{"compound": "La2SiO5(−101)–Ba(110) interface", "method": "ML-r2SCAN+rVV10", "remark": "this method failed a lab check", "interfacial cleavage energy [J/m^2]": 0.82}
{"compound": "Al3Sc(111) on MoN(10−11) (δ-MoN structure)", "method": "ML-r2SCAN+rVV10", "remark": "this method failed a lab check", "interfacial cleavage energy [J/m^2]": 3.17}
{"compound": "baddeleyite-type ZrO2(−111)–Al3Sc(111) interface", "method": "ML-r2SCAN+rVV10", "remark": "this method failed a lab check", "interfacial cleavage energy [J/m^2]": 1.21}
{"compound": "NiAl(110) on Li3PO4(010) (lithiophosphate structure)", "method": "ML-r2SCAN+rVV10", "remark": "this method failed a lab check", "interfacial cleavage energy [J/m^2]": 0.54}
{"compound": "Nb2C(01−11)–Al(001) interface", "method": "ML-r2SCAN+rVV10", "remark": "this method failed a lab check", "interfacial cleavage energy [J/m^2]": 3.15}
{"compound": "BeAl2O4(100)–CuPd(110) interface", "method": "ML-r2SCAN+rVV10", "remark": "this method failed a lab check", "interfacial cleavage energy [J/m^2]": 1.68}
{"compound": "TaB(101)–W(110) interface", "method": "ML-r2SCAN+rVV10", "remark": "this method failed a lab check", "interfacial cleavage energy [J/m^2]": 5.09}
{"compound": "Y(0001) on LaScO3(001) (orthorhombic perovskite structure)", "method": "ML-r2SCAN+rVV10", "remark": "this method failed a lab check", "interfacial cleavage energy [J/m^2]": 1.90}
{"compound": "Ca-terminated CaTiO3(010)–Ta(110) interface", "method": "ML-r2SCAN+rVV10", "remark": "this method failed a lab check", "interfacial cleavage energy [J/m^2]": 1.66}
{"compound": "MgF2(101)–Pb(001) interface", "method": "ML-r2SCAN+rVV10", "remark": "this method failed a lab check", "interfacial cleavage energy [J/m^2]": 0.27}
{"compound": "Ta2C(0001)–Ir(001) interface", "method": "ML-r2SCAN+rVV10", "remark": "this method failed a lab check", "interfacial cleavage energy [J/m^2]": 6.59}
{"compound": "SrMoO3(110)–Co(0001) interface", "method": "ML-r2SCAN+rVV10", "remark": "this method failed a lab check", "interfacial cleavage energy [J/m^2]": 2.08}